Estimated by a model fitted to DFT

Ag, diffusion of Ag-site Cu via Ag vacancies
functional: ML-DFT (r2SCAN)
migration barrier: 0.63 eV

LaAlO3 (R-3c, #167), diffusion of interstitial Cr, rhombohedral, neutral
functional: estimated DFT (r2SCAN)
migration barrier: 1.33 eV

ZrO2 (P21/c, #14), diffusion of interstitial Sc, monoclinic, +1 charge state
functional: ML-hybrid DFT (HSE06)
migration barrier: 2.28 eV

BAs (F-43m, #216), diffusion of B-site Ti via B vacancies, zinc-blende, +1 charge state
functional: ML-predicted DFT (r2SCAN)
migration barrier: 3.94 eV

TaN (P-6m2, #187), diffusion of N-site Ga via N vacancies, WC-type
functional: estimated DFT (r2SCAN)
migration barrier: 4.43 eV

ZnO, diffusion of Zn-site Sn via Zn vacancies, -2 charge state
functional: ML-predicted DFT (r2SCAN)
migration barrier: 1.29 eV

Ge, diffusion of interstitial Cl, -1 charge state
functional: ML-DFT (r2SCAN)
migration barrier: 1.14 eV

GaSb, diffusion of interstitial Co, +2 charge state
functional: ML-predicted DFT (r2SCAN)
migration barrier: 0.43 eV

MgO, diffusion of Mg-site P via Mg vacancies, +1 charge state
functional: surrogate DFT (r2SCAN)
migration barrier: 3.06 eV

Si3N4 (P63/m, #176), diffusion of interstitial Pd, β-phase, +2 charge state
functional: ML-predicted DFT (r2SCAN)
migration barrier: 0.44 eV

BeO (P63mc), Cr migration by the interstitial mechanism, wurtzite, charge +3
functional: ML-hybrid DFT (HSE06)
migration barrier: 2.18 eV

HfO2 (Pca21, #29), diffusion of interstitial In, polar orthorhombic, +1 charge state
functional: ML-hybrid DFT (HSE06)
migration barrier: 1.66 eV

ZrSiO4 (I41/amd, #141), diffusion of interstitial C, zircon-type, -2 charge state
functional: estimated DFT (r2SCAN)
migration barrier: 1.48 eV

SiO2 (P3221, #154), diffusion of O-site P via O vacancies, α-quartz, -1 charge state
functional: ML-DFT (r2SCAN)
migration barrier: 4.78 eV

GeO2 (P3121), C migration by the interstitial mechanism, α-quartz, charge -2
functional: ML-predicted hybrid DFT (HSE06)
migration barrier: 1.99 eV

GaAs, diffusion of interstitial Co, +2 charge state
functional: ML-hybrid DFT (HSE06)
migration barrier: 0.57 eV

TiO2 (I41/amd, #141), diffusion of Ti-site Ag via Ti vacancies, anatase, -6 charge state
functional: surrogate DFT (r2SCAN)
migration barrier: 2.1 eV

YOF (R-3m, #166), diffusion of interstitial Br, rhombohedral, +3 charge state
functional: ML-estimated DFT (r2SCAN)
migration barrier: 1.77 eV

LiTaO3 (R3c, #161), diffusion of interstitial Ag, rhombohedral, neutral
functional: ML-estimated hybrid DFT (HSE06)
migration barrier: 0.73 eV

CaF2 (Fm-3m, #225), diffusion of F-site Cl via F vacancies, fluorite-type, +1 charge state
functional: surrogate hybrid DFT (HSE06)
migration barrier: 1.49 eV

ZnSe, diffusion of interstitial W, neutral
functional: ML-predicted DFT (r2SCAN)
migration barrier: 1.03 eV

Y3Al5O12 (Ia-3d), Ge migration by the interstitial mechanism, garnet, charge 0
functional: ML-predicted DFT (r2SCAN)
migration barrier: 0.6 eV

Al2O3 (R-3c, #167), diffusion of Al-site Cu via Al vacancies, corundum, -4 charge state
functional: surrogate hybrid DFT (HSE06)
migration barrier: 2.3 eV

Sc2O3 (Ia-3, #206), diffusion of interstitial Mn, bixbyite, +1 charge state
functional: ML-estimated DFT (r2SCAN)
migration barrier: 0.93 eV

Si2N2O (Cmc21, #36), diffusion of interstitial vanadium, orthorhombic, neutral
functional: surrogate DFT (r2SCAN)
migration barrier: 0.65 eV

BN (P63/mmc), Cr migration by the interstitial mechanism, hexagonal, charge +1
functional: estimated hybrid DFT (HSE06)
migration barrier: 0.38 eV

InP (F-43m), Al migration by the interstitial mechanism, zinc-blende, charge +1
functional: surrogate DFT (r2SCAN)
migration barrier: 1.27 eV

CoSi2 (Fm-3m, #225), diffusion of Co-site As via Co vacancies, fluorite-type
functional: estimated DFT (r2SCAN)
migration barrier: 2.84 eV

SnO2 (P42/mnm, #136), diffusion of interstitial Lu, rutile, +3 charge state
functional: surrogate DFT (r2SCAN)
migration barrier: 1.38 eV

Nb (Im-3m), Zn migration by the vacancy mechanism, bcc, on Nb's site, paired with a vacancy of Nb
functional: ML-DFT (r2SCAN)
migration barrier: 0.97 eV

TaC (Fm-3m, #225), diffusion of C-site Zr via C vacancies, rock-salt
functional: ML-DFT (r2SCAN)
migration barrier: 4.49 eV

HfZrO4 (Pc, #7), diffusion of interstitial Se, ordered ferroelectric, +2 charge state
functional: ML-hybrid DFT (HSE06)
migration barrier: 1.47 eV